{"compound": "CuMg₇SbTe₉", "space_group": "P6₃mc, no. 186", "method": "ML-r2SCAN+rVV10 and r2SCAN", "stiffness coefficient c33 [GPa]": 58}